Crystal & Symmetry & Functional & Reflectivity for light of wavelength 650 nm [%] \\
\hline
hexagonal CsTh$_{2}$Cu$_{2}$Se$_{7}$ & P-62c & ML-r²SCAN+rVV10 & 27.7 \\
monoclinic Ba$_{3}$Au$_{2}$Bi$_{2}$ & C2/m & ML-r²SCAN+rVV10 & 35.8 \\
tetragonal Mg$_{2}$SnGeSe$_{4}$ & I4/mmm & ML-r²SCAN+rVV10 & 39.5 \\
tetragonal Ni$_{5}$Ga$_{3}$B$_{2}$ & P4/mbm & ML-r2SCAN & 50.6 \\